A fitted model's guesses (not first-principles results):

When K0.5Na0.5NbO3/LaScO3 on SrTiO3(001) is calculated with an ML model of a dielectric-dependent hybrid with spin–orbit coupling (remark: this method failed a lab check), the valence band lineup (K<sub>0.5</sub>Na<sub>0.5</sub>NbO<sub>3</sub> measured from LaScO<sub>3</sub>) is -0.11 eV.